Surrogate-model predictions

Task: estimate the ML-HSE result for the complex formed by C at the O position and W at the Hf position (C_O–W_Hf) in monoclinic HfO2.
Answer: E_bind for (C_O-W_Hf)′′′ from C_O′′ + W_Hf′ (energy released on pairing) -0.04 eV

Q: What does ML-predicted HSE give for interstitial Ni next to interstitial Ni in diamond cubic Si (Fd-3m)?
A: The E_bind for p-type limit, EF = Ev (energy released on pairing) is 0.12 eV.

Task: estimate the ML-estimated HSE result for the complex formed by B at the Al position and interstitial Cr (B_Al–Cr_i) in 2H-AlN.
Answer: E_bind for neutral defects (energy released on pairing) 1.26 eV

Q: What does ML-HSE give for the complex formed by interstitial Cu and interstitial Fe (Cu_i–Fe_i) in alpha-quartz SiO2?
A: The E_bind for EF = Ev + Eg/2 (energy released on pairing) is 0.01 eV.

Task: estimate the surrogate HSE result for the complex formed by P on a lattice site and interstitial H (P_C–H_i) in cubic diamond (C).
Answer: E_bind for EF = Ev + Eg/2 (energy released on pairing) 0.21 eV

Q: What does surrogate HSE give for the complex formed by Mo at the Ga position and Si at the Ga position (Mo_Ga–Si_Ga) in wurtzite GaN?
A: The E_bind for (Mo_Ga-Si_Ga)^•••• from Mo_Ga^••• + Si_Ga^• (energy released on pairing) is -1.44 eV.

Task: estimate the ML-HSE result for the complex formed by Nb at the In position and a native O interstitial (Nb_In–O_i) in bixbyite In2O3 (Ia-3).
Answer: E_bind for (Nb_In-O_i)^× from Nb_In^•• + O_i′′ (energy released on pairing) 2.31 eV

Task: estimate the ML-HSE result for the complex formed by interstitial Be and interstitial K (Be_i–K_i) in cassiterite (SnO2).
Answer: E_bind for p-type limit, EF = Ev (energy released on pairing) -0.54 eV

Task: estimate the estimated HSE result for the complex formed by Ag at the Zr position and P at the O position (Ag_Zr–P_O) in HfZrO4 (Pc) (alloy in an ordered configuration).
Answer: E_bind for (Ag_Zr-P_O)^•••• from Ag_Zr′ + P_O^••••• (energy released on pairing) 4.11 eV

Q: What does surrogate HSE give for the complex formed by Hf at the Zr position and interstitial Cl (Hf_Zr–Cl_i) in monoclinic ZrO2?
A: The E_bind for (Hf_Zr-Cl_i)^• from Hf_Zr^× + Cl_i^• (energy released on pairing) is 0.04 eV.

Task: estimate the ML-HSE result for the complex formed by C at the Ga position and C at the O position (C_Ga–C_O) in beta-Ga2O3 (C2/m).
Answer: E_bind for (C_Ga-C_O)^• from C_Ga^• + C_O^× (energy released on pairing) 2.09 eV

Q: What does surrogate HSE give for the complex formed by Zn on a lattice site and interstitial Ni (Zn_Ge–Ni_i) in diamond-cubic Ge (Fd-3m)?
A: The E_bind for (Zn_Ge-Ni_i)′ from Zn_Ge′′ + Ni_i^× + h⁺ (energy released on pairing) is 0.69 eV.